orthorhombic SrTeS3 [Pnma] / ML-r²SCAN+rVV10 / formation energy per atom including spin-orbit coupling -1.00 eV atom⁻¹
Ag4TeS5 [C2/c] / ML-DFT (r2SCAN) / formation energy per atom including spin-orbit coupling 0.00 eV atom⁻¹